A fitted model's guesses for real and hypothetical materials (not calculations):

Calculations on trisodium vanadate (Pnma) with ML-r2SCAN yield an electron effective mass of 8.6 electron masses.
With ML-r2SCAN, we obtain for Ge1 Se4 Si1 (I4̄) an electron effective mass of 0.68 electron masses.
Calculations on Cs2 Fe1 Mn1 O8 Ta1 Tl1 (I4̄) with ML-r2SCAN+U yield an electron effective mass of 1.70 electron masses.
Calculations on Mn1 Sr2 Te3 (Pnma) with ML-r2SCAN+rVV10 yield an electron effective mass of 0.59 electron masses.
With ML-r2SCAN, we obtain for B2 Cd1 O5 Sr1 (C2/c) an electron effective mass of 0.52 electron masses.
Calculations on Cr5 Rb1 S8 (C2/m) with ML-r2SCAN yield an electron effective mass of 2.32 electron masses.
With ML-r2SCAN, we obtain for Ba1 Nb2 O16 Ta4 (Amm2) an electron effective mass of 0.77 electron masses.
Calculations on Al1 Mo1 Nb1 O7 (P1) with ML-r2SCAN+rVV10 yield an electron effective mass of 2.32 electron masses.
With ML-r2SCAN+rVV10, we obtain for C₁₅H₁₇N₃O₂S (P1̄) an electron effective mass of 6.9 electron masses.
Calculations on Cu1 Ga2 Gd3 Se8 (P6₃) with ML-r2SCAN yield an electron effective mass of 2.26 electron masses.
With ML-r2SCAN+rVV10, we obtain for KNa2UCl8 (P2/m) an electron effective mass of 15.5 electron masses.
With ML-r2SCAN+rVV10, we obtain for C₆H₁₀N₃O₁₁P₂Bi (C2/c) an electron effective mass of 9.0 electron masses.
With ML-r2SCAN, we obtain for Co9 Cr2 Nb1 O24 (Pmc2₁) an electron effective mass of 15.2 electron masses.
With ML-r2SCAN, we obtain for Co2Nb2O7 (Fd-3m) an electron effective mass of 0.96 electron masses.
Calculations on Ge1 Os1 P1 Re1 Si1 (I4/mmm) with ML-r2SCAN yield an electron effective mass of 0.51 electron masses.
Calculations on F13 Mn1 O1 Ru2 Zn2 (P1̄) with ML-r2SCAN+U yield an electron effective mass of 14.8 electron masses.
Calculations on SrCa4O5 (C2/m) with ML-r2SCAN yield an electron effective mass of 0.59 electron masses.
Calculations on In1 Mg1 Sc1 Te3 (Cmcm) with ML-r2SCAN+rVV10 yield an electron effective mass of 0.72 electron masses.
With ML-r2SCAN+U, we obtain for Bi1 Co1 In2 O6 (R3) an electron effective mass of 2.9 electron masses.
With ML-r2SCAN+U, we obtain for Ni1 O9 P2 Sn1 Zn1 (Pnma) an electron effective mass of 0.47 electron masses.
Calculations on N6 Nb1 Si2 Ta1 (P2₁/m) with ML-r2SCAN yield an electron effective mass of 0.90 electron masses.
With ML-r2SCAN+rVV10, we obtain for C₁₆H₂₀AuN₄NaO₄S₆ (P1̄) an electron effective mass of 4.8 electron masses.
Calculations on SrLa2Fe3GeO10 (P-1) with ML-r2SCAN+U+rVV10 yield an electron effective mass of 3.9 electron masses.
With ML-r2SCAN+U, we obtain for Ba3 Co1 O9 Sb2 (P3̄m1) an electron effective mass of 0.260 electron masses.
With ML-HSE06 with spin-orbit coupling where it matters, over all directions, we obtain for Al4 Ga6 N5 P5 (P1) an electron effective mass of 0.37 electron masses.
With ML-r2SCAN+rVV10, we obtain for K3Li3Ga2Cu4Cl12 (C2/c) an electron effective mass of 1.11 electron masses.
Calculations on Al1 Fe1 Ga2 N4 (P2₁) with ML-r2SCAN yield an electron effective mass of 9.0 electron masses.
Calculations on potassium tellurite (P321) with ML-r2SCAN+rVV10 yield an electron effective mass of 1.38 electron masses.
With ML-r2SCAN+rVV10, we obtain for Cd1 S1 Se1 Zn1 (Pna2₁) an electron effective mass of 0.151 electron masses.
With ML-r2SCAN+rVV10, we obtain for Cl12 Cs3 K3 Na2 Zn2 (R3̄m) an electron effective mass of 0.50 electron masses.
Calculations on calcium metaborate(I) with ML-r2SCAN yield an electron effective mass of 0.55 electron masses.
With ML-r2SCAN+rVV10, we obtain for Ba1 Cs1 P1 S3 Se1 (Pnma) an electron effective mass of 0.90 electron masses.